# Machine-learning estimates for real and hypothetical materials

1. β-Al1.5In0.25Ga0.25O3/β-Al1.25Ga0.75O3 on β-Al0.75Ga1.25O3(−201): an ML model of a dielectric-dependent hybrid + spin-orbit coupling (remark: this method failed a lab check) valence band offset ΔE$_v$ (positive if lower in β-Al$_{1.25}$Ga$_{0.75}$O$_3$) 0.2 eV